Predictions of a model fitted to DFT for possibly hypothetical materials (not calculations).

According to an ML model of the study of a defect (r2SCAN, against HSE06's band edges), tellurium on the iodine site in Ca2AsI [R-3m, no. 166] (remark: further charges may be stable) has a formation energy of the defect with the Fermi level at mid-gap, under growth conditions that favour it of -0.02 eV.
At the ML model of the study of a defect (r2SCAN+rVV10, against HSE06's band edges) level, an interstitial gold atom in Zn2Be8PoTe9 [Cm, no. 8] (remark: further charges may be stable) shows a formation energy of the defect with the Fermi level at mid-gap, under growth conditions that favour it of 2.19 eV.